According to ML-r²SCAN shifted to the HSE06 gap, rhombohedral AlCl3 (R-3c, No. 167) has an Abbe no. of 49.8. At the ML-r²SCAN+rVV10 shifted to the HSE06 gap level, Cs<sub>2</sub>SbH (P4/nmm) shows an Abbe no. of 6.5. At the ML-r²SCAN shifted to the HSE06 gap level, Zr<sub>2</sub>Mn<sub>2</sub>YLi<sub>3</sub>N<sub>6</sub> (Pc) shows an Abbe no. of 9.1. According to ML-r²SCAN shifted to the HSE06 gap, InSc<sub>3</sub>O<sub>6</sub> (I4<sub>1</sub>/amd) has an Abbe no. of 37.4. At the ML-r²SCAN shifted to the HSE06 gap level, YHfAsO6 (P-31c) shows an Abbe no. of 48.6. At the ML-r²SCAN shifted to the HSE06 gap level, Mo<sub>2</sub>CuO<sub>7</sub> (P2/c) shows an Abbe no. of 24.1. According to ML-r²SCAN+rVV10 shifted to the HSE06 gap, KSr<sub>2</sub>Br<sub>5</sub> (I4mm) has an Abbe no. of 35.6. According to ML-r²SCAN+rVV10 shifted to the HSE06 gap, C<sub>10</sub>H<sub>5</sub>GeSe<sub>3</sub> (P-1) has an Abbe no. of 7.9. At the ML-r²SCAN+rVV10 shifted to the HSE06 gap level, MgTeS<sub>3</sub> (P6<sub>3</sub>) shows an Abbe no. of 6.7. At the ML-r²SCAN+U shifted to the HSE06 gap level, Cu<sub>3</sub>Fe<sub>2</sub>P<sub>6</sub>O<sub>18</sub> (P2<sub>1</sub>/c) shows an Abbe no. of 31.9. At the ML-r²SCAN shifted to the HSE06 gap level, SbAsO<sub>4</sub> (P2<sub>1</sub>/c) shows an Abbe no. of 25.3. At the ML-r²SCAN+rVV10 shifted to the HSE06 gap level, Bi2Hg3S2Cl8 (Pm) shows an Abbe no. of 16.6. According to ML-r²SCAN+rVV10 shifted to the HSE06 gap, Bi<sub>2</sub>O<sub>5</sub>S (Aem2) has an Abbe no. of 23.3. At the ML-r²SCAN shifted to the HSE06 gap level, KBa2Nb3O10 (P4/mmm) shows an Abbe no. of 24.6. According to ML-r²SCAN+rVV10 shifted to the HSE06 gap, C<sub>10</sub>H<sub>8</sub>N<sub>2</sub>In (P1) has an Abbe no. of 13.3. According to ML-r²SCAN shifted to the HSE06 gap, AlBO3 (R-3c) has an Abbe no. of 92. According to ML-r²SCAN shifted to the HSE06 gap, HgGeN<sub>2</sub>O<sub>8</sub> (C2/m) has an Abbe no. of 40.5. According to ML-r²SCAN+rVV10 shifted to the HSE06 gap, YCsGeCl<sub>6</sub> (Cm) has an Abbe no. of 23.7. According to ML-r²SCAN+rVV10 shifted to the HSE06 gap, Pd(NO3)2 (P21/c) has an Abbe no. of 18.7. At the ML-r²SCAN shifted to the HSE06 gap level, PdZn<sub>2</sub>F<sub>8</sub> (C2/m) shows an Abbe no. of 20.2. According to ML-r²SCAN shifted to the HSE06 gap + spin-orbit coupling, UTl<sub>2</sub>Te<sub>4</sub> (I4/mmm) has an Abbe no. of 7.5. According to ML-r²SCAN shifted to the HSE06 gap, BiAlSr<sub>3</sub>O<sub>7</sub> (I4mm) has an Abbe no. of 13.8. At the ML-r²SCAN+rVV10 shifted to the HSE06 gap level, AgYCaTe<sub>3</sub> (P2<sub>1</sub>/m) shows an Abbe no. of 8.6. According to ML-r²SCAN shifted to the HSE06 gap, La12Tl15In5Te12O36 (R-3) has an Abbe no. of 8.0.